Neural-network predictions for possibly hypothetical materials (not simulated directly)

We ran ML-DFT (r2SCAN) on the potassium/boron phosphide (110) interface and found that its interfacial energy γ is 0.93 J/m2.

We ran ML-DFT (r2SCAN) on the strontium monosilicide/aluminum antimonide (001) interface and found that its interfacial energy γ is -0.35 J/m2.

We ran ML-DFT (r2SCAN) on the MgIn/InAlAs2(001) interface and found that its interfacial energy γ is 0.20 J/m2.

When the palladium monogermanide/germanium(110) interface is calculated with ML-DFT (r2SCAN), the interfacial energy γ is 0.88 J/m2.